However they are worded, all statements below give machine-learned estimates of the named method's results, not calculations or measurements. Some random noise has been added.

We report the ML-DFT (r2SCAN) interfacial dopant segregation energy for interstitial Nb sitting between the Ni3Ge (Cu3Au type) film and the Si (111) surface (remark: an idealized interface) as -1.63 eV.
In this work, the E<sub>b</sub> (> 0 is attractive) for neutral pair from neutral constituents for the tungsten-selenium pair (W<sub>Si</sub>–Se<sub>Si</sub>) in zinc blende SiGe (F-43m, an ordered alloy) at the ML-hybrid DFT (HSE06) level is 1.3 eV.
The ML-hybrid DFT (HSE06) functional places the binding energy Eb (positive if bound) for neutral pair from neutral constituents for a defect pair of substitutional C on the Zr site and interstitial F in monoclinic zirconia at 0.79 eV.
Within the ML-hybrid DFT (HSE06) approximation, the binding energy (neutral defects, positive if bound) for the Mn–Se complex (Mn_Si–Se_Ge) in zinc-blende Si0.5Ge0.5 (long-range-ordered alloy) takes the value 2.49 eV.
Method: ML-DFT (r2SCAN); property: work of adhesion (energy per area to part the interface into relaxed surfaces, leaving the impurity where the energy is lower); structure: the Cu (001)/shcherbinaite-structured V2O5 (001) stack with 9.0e14 N atoms per square centimetre between the layers (remark: not checked against measurements); value: 0.0 J m-2.
When the vacancy-centred NPV cluster in diamond-cubic Ge (Fd-3m, cubic) is treated with ML-hybrid DFT (HSE06), the total binding energy (neutral cluster relative to all its separate neutral parts, positive if bound) is 2.9 eV.
Entry for Mn on Si's site next to Sc on Ge's site in zinc-blende SiGe (F-43m, an ordered alloy): ML-hybrid DFT (HSE06) binding energy of the complex for neutral pair from neutral constituents (energy released on pairing) = 1.7 eV.
For the Zr interstitial where RuO2 meets Ge (100) (remark: an idealized interface), the segregation energy (best interface site versus semiconductor bulk, negative values favour pile-up) expected from ML-DFT (r2SCAN) is -7.79 eV.
The ML-r2SCAN+rVV10 functional places the work of separation (relaxed, with the impurity staying on whichever surface gives the lower energy) for a layer of Au (111) on a substrate of rutile-structured SnO2 (110) with 9.3e14 atoms/cm² of F sandwiched between them (remark: this method failed a lab check: a work of adhesion's change between two substrates) at about 1.8 J m-2.
For the Cl_i defect in the interfacial region of PdGe (MnP type)/Si (100) (remark: an idealized interface), ML-DFT (r2SCAN) gives the segregation energy (minimum dopant energy over interface sites minus its energy within the semiconductor) as -1.98 eV.
What does ML-hybrid DFT (HSE06) give for the binding energy E_b for neutral defects (positive means attraction) of La replacing Ge next to a Cr interstitial in zinc-blende SiGe (an ordered alloy)? 1.9 eV.
The segregation energy per atom (most stable interface position minus a position inside the semiconductor) obtained with ML-DFT (r2SCAN) for Bi substituting for Si at the interface that Si (100) forms with Pt3Pb (remark: an idealized interface) is -0.7 eV.
In ML-DFT (r2SCAN), the interfacial segregation energy associated with the amorphous Y0.9Hf0.1O1.55/SiGe3 (001) interface with the Pd_i defect (remark: an idealized interface; a learned potential made the glass) is about -0.4 eV.
